Neural-network predictions for real and hypothetical materials:

According to ML-r²SCAN, Pb4 Te1 Tl2 in C2/m has an estimated band gap of 0.00 eV.
According to ML-r²SCAN, B10 Ca1 Gd2 O19 in C2 has an estimated band gap of 4.45 eV.
According to ML-r²SCAN, yttrium protactinium selenide (Y2PaSe6) in P-42_1m has an estimated band gap of 0.00 eV.
At the ML-r²SCAN level, AlMoCo in Ima2 shows an estimated band gap of 0.00 eV.
At the ML-r2SCAN+U+rVV10 level, magnesium lead bromide (Mg5PbBr12) in C2/m shows an estimated band gap of 4.00 eV.
According to ML-r2SCAN+rVV10, neodymium gallium telluride (NdGaTe2) in R-3m (remark: 4f levels left out) has an estimated band gap of 0.11 eV.
According to ML-r²SCAN, K4MgTeO6 in C2 has an estimated band gap of 3.26 eV.
At the ML-r²SCAN level, calcium yttrium carbide (CaY2C6) in I4/mmm shows an estimated band gap of 0.00 eV.